Predictions of a model fitted to DFT for possibly hypothetical materials (not first-principles results):

Q: What does ML-r2SCAN+rVV10 with HSE06 band edges give for Mo (110) on top of Li-terminated LiAlO2 (101)?
A: The electron barrier is 1.9 eV.

Q: What does ML-r2SCAN+U give for v_Zn⁰ in ZnMo2O6 (No. 136) (Zn-rich chemical potentials)?
A: The defect formation energy is 3.2 eV.

Task: estimate the ML-r2SCAN with HSE06's shift result for amorphous Si57B33La10 oxide (remark: a learned potential made the glass; this method failed a lab check).
Answer: estimated Tauc gap 6.8 eV

Q: What does ML-r2SCAN+rVV10 give for SrZn2In (No. 33)?
A: The shear modulus is 26 GPa.

Task: estimate the ML-r²SCAN result for LaSi2 on AlSb(001).
Answer: interface energy -0.1 J/m²

Task: estimate the ML-r2SCAN+rVV10 result for GdCdIrI2Cl6 (No. 5).
Answer: estimated band gap 2.1 eV

Task: estimate the ML-r²SCAN result for K2PbS3 (P63/mcm).
Answer: hole mass 2.3 m_e

Q: What does ML-r2SCAN+rVV10 give for N20H19F (No. 2)?
A: The estimated band gap is 4.5 eV.

Task: estimate the ML-r²SCAN result for Hf in Au at 450 K.
Answer: free energy of segregation to grain boundaries -0.2 eV

Q: What does ML-r2SCAN with hybrid band edges give for amorphous ErLaO3 on GaAs (remark: a learned potential made the glass; this method failed a lab check; 4f levels left out)?
A: The electron barrier is 1.9 eV.

Task: estimate the ML-r2SCAN on a learned potential's paths result for migration of the O vacancy in Ca2CuO3 (No. 71) (ion charge: -2, path: the easiest).
Answer: migration barrier 1.1 eV

Q: What does ML-r²SCAN give for a (101)-oriented Zr4V2N surface (No. 141)?
A: The work function is 3.3 eV.

Q: What does ML-HSE give for Au10H22Cl2MnN2 (C2)?
A: The estimated band gap is 0.9 eV.

Q: What does ML-r²SCAN give for ScAs on Si(001)?
A: The interface energy is 1.3 J/m².

Task: estimate the ML-r2SCAN+rVV10 with HSE06 band edges result for Fm-3m Ag(110) on R-3 CaPtF6(01-12) (remark: this method failed a lab check).
Answer: electron barrier 1.0 eV

Q: What does ML-HSE give for La6Al7Sn8Sb19 (No. 166)?
A: The estimated band gap is 0.3 eV.